Calculated results with some random noise added

Crystal, Symmetry, Case, Functional, Remark, Result
"crystalline InGaZnO4, with Ga and Zn ordered in rows", -, substitutional N on the O sublattice next to a vacancy on the O site, approximate HSE06, -, binding energy evaluated at mid-gap 0.76 eV
w-AlN, -, Ca on Al's site next to a vacancy of N, approximate HSE06, -, transition level above valence band (+1/0) 2.09 eV
alpha-GaN, -, Ge substituting for Ga and the O_N substitutional defect on neighbouring sites, approximate HSE06, -, pair binding energy at total charge 0 0.22 eV
"zircon, ZrSiO4", -, first-neighbour pair formed by Y at a site normally held by Zr and H at an interstitial site, approximate HSE06, -, binding energy with pair and constituents neutral 5.94 eV
diamond, -, complex of substitutional P on the C sublattice and S replacing a C atom, approximate HSE06, -, binding energy of the pair in charge state +2 -2.09 eV
monoclinic HfO2, -, Si substituting for Hf directly beside a single Y atom replacing Hf, approximate HSE06, -, transition level above valence band (0/-1) 0.94 eV
wurtzite ZnO, -, nearest-neighbor pair of a copper atom occupying a zinc site and aluminum at a zinc site, approximate HSE06, -, binding energy (positive if they attract) (between neutral defects) 1.1 eV
"SiGe, ordered as zinc blende (the real alloy is random)", -, B in place of one Ge atom next to a Ga_Si substitution, approximate HSE06, -, "binding energy, neutral complex from neutral partners -1.05 eV"
BN, F-43m, "Ga interstitial in charge state +1, zinc-blende", approximate r2SCAN, -, hopping barrier for long-range diffusion (in all three dimensions) 5.45 eV
SiC, F-43m, "N on the Si site paired with a Si vacancy in the +1 charge state, 3C, unpaired electrons: 2", approximate r2SCAN, "In r2SCAN a form with the empty site further from the guest, or the host further rearranged, lies up to 0.4 eV below the lowest compact form; In r2SCAN the search met a form with two or more host atoms on other elements' sites, 6.0 eV under the path's top; The r2SCAN search in 128 sites also met a path whose top is at only about 4.5 eV", activation energy for migration (in all three dimensions) 6 eV
alpha-quartz SiO2, -, Al_Si-Cu_i pair, approximate HSE06, -, binding energy for Al_Si(-1) + Cu_i(+1) → Al_Si–Cu_i(0) 1.36 eV
bixbyite Y2O3, -, F in place of one O atom paired with substitutional N on the O sublattice, approximate HSE06, F_O–N_O(+5) may not be converged, thermodynamic +5/+3 level above the valence band 0.84 eV
corundum (Al2O3), -, Hf at a site normally held by Al next to the Cl_O substitutional defect, approximate HSE06, -, transition level above valence band (+2/+1) 5.43 eV
beta-Ga2O3, C2/m, one F atom in place of a host O atom paired with one H atom in an interstitial position at nearest-neighbour distance, approximate HSE06, -, charge-conserving binding energy for F_O(+1) + H_i(+1) → F_O–H_i(+2) -0.51 eV
anatase TiO2, -, Mg on Ti's site next to N on O's site, approximate HSE06, -, binding energy (positive if they attract) (between neutral defects) 2.69 eV
La2O3, P-3m1, "+1 state of the Co interstitial, hexagonal, unpaired electrons: 2", approximate r2SCAN, -, kinetic barrier to long-range diffusion (within the (0 0 1) plane) 0.92 eV